Estimates, from a fitted model

Each compound, then its ML-estimated band gap [eV]
KInIr2O6 (space group Pnma): 0.38
Bi₃CsO₅ (space group Pnma): 2.8
ordered ZnTe₀.₇₅Se₀.₂₅: 2.2
TmLuS₃: 2.6
Hg₃HfCl₆O₂ (space group P2₁/c): 3.3
Ca₂Pb₀.₉₂Bi₀.₀₈O₄: 2.8
SrPr2ZnS5: 2.5
Zn₀.₀₆Ni₀.₉₄S₂: 0.61
TbB₃S₆: 2.6
K₀.₂Rb₀.₈Cl (space group Fm3̄m): 8.1
Ag4As2S7: 1.9
LaB₂.₈₈N₀.₁₂O₆: 6.3
BeAgB₃S₆: 3.2
LaCsSeS: 3.4
SnCd₂SiP₄: 1.9
SiHg₂Te₀.₀₆Se₃.₉₄: 1.6
Cu₂MnCa₂Se₂O₂: 1.8
Cd2Mg2ZnTe5 (space group I-4m2): 2.3
BaLaClSe3: 1.9
TiTeO4: 3.2
InAgCd₂S₄: 1.9
BaMg₀.₃Zn₀.₇BiF: 0.46
MoNa₄BrNO₆: 3.9
Al0.25Cr0.75O2: 1.2